Approximate values: calculated results with some random noise added.

Modelling monolayer BiTeBr stacked on monolayer WSeS with approximate r2SCAN+rVV10 with HSE06 band edges, one finds that the electron barrier from WSeS into BiTeBr is -0.72 eV.
The electron barrier from SnS$_{2}$ into MgI$_{2}$ for monolayer MgI$_{2}$ stacked on monolayer SnS$_{2}$, according to approximate r2SCAN+rVV10 with HSE06 band edges, is about 2.77 eV.
Evaluating the electron barrier from InSe into Bi$_{2}$Te$_{3}$ for monolayer Bi$_{2}$Te$_{3}$ stacked on monolayer InSe with approximate r2SCAN+rVV10 with HSE06 band edges gives -0.9 eV.
The entry for monolayer MoTe$_{2}$ stacked on monolayer antimonene records the approximate r2SCAN+rVV10 with HSE06 band edges electron barrier from antimonene into MoTe$_{2}$ as about -0.6 eV.
For monolayer WTeSe stacked on monolayer PtSe$_{2}$, we find the approximate r2SCAN+rVV10 with HSE06 band edges electron barrier from PtSe$_{2}$ into WTeSe to be 0.40 eV.
The approximate r2SCAN+rVV10 with HSE06 band edges functional places the electron barrier from MoSTe into CdCl$_{2}$ for monolayer CdCl$_{2}$ stacked on monolayer MoSTe at about -0.26 eV.
The entry for monolayer PbFI stacked on monolayer GeH records the approximate r2SCAN+rVV10 with HSE06 band edges electron barrier from GeH into PbFI as -0.88 eV.
With the approximate r2SCAN+rVV10 with HSE06 band edges functional, the electron barrier from In$_{2}$Se$_{3}$-oct into PtSTe for PtSTe on In2Se3-oct (remark: unreliable, as it has next to no gap) works out to about 1.9 eV.
Our approximate r2SCAN+rVV10 with HSE06 band edges estimate of the electron barrier from MoSi$_{2}$N$_{4}$ into BiOBr for BiOBr on MoSi2N4 is -1.57 eV.
The electron barrier from ZrSSe into MoTeS for monolayer MoTeS stacked on monolayer ZrSSe, according to approximate r2SCAN+rVV10 with HSE06 band edges, is about 0.7 eV.
This section concerns monolayer ZrS$_{3}$ stacked on monolayer ZrNCl, whose electron barrier from ZrNCl into ZrS$_{3}$ in approximate r2SCAN+rVV10 with HSE06 band edges is about -0.17 eV.
This section concerns monolayer CdBr$_{2}$ stacked on monolayer Mo$_{x}$W$_{1-x}$Se$_{2}$ (x = 0.75), whose electron barrier from Mo$_{0.75}$W$_{0.25}$Se$_{2}$ into CdBr$_{2}$ in approximate r2SCAN+rVV10 with HSE06 band edges is 0.43 eV.
Applied to monolayer InOCl stacked on monolayer SnS$_{2}$, approximate r2SCAN+rVV10 with HSE06 band edges gives the electron barrier from SnS$_{2}$ into InOCl as 0.70 eV.
The entry for monolayer BiOCl stacked on monolayer Mo$_{x}$W$_{1-x}$Se$_{2}$ (x = 0.75) records the approximate r2SCAN+rVV10 with HSE06 band edges electron barrier from Mo$_{0.75}$W$_{0.25}$Se$_{2}$ into BiOCl as -1.1 eV.
